Surrogate-model predictions

ML-HSE06 run on monoclinic HfO2, Te on O's site next to interstitial H finished: binding energy (positive if they attract) (between neutral defects) = 0.61 eV